# Machine-learning estimates for materials that may not exist (not simulated directly)

Compound	Symmetry	Theory	α$_{dir}$(589 nm) [per μm]
YClF$_2$	Cmcm, #63	ML-r²SCAN shifted to the HSE06 gap	0.0